Calculated results with some random noise added

## corundum (Al2O3), F on the O sublattice paired with Ti substituting for Al at nearest-neighbour distance
approximate HSE06 results
+1/0 ionization level above the VBM: 4.99 eV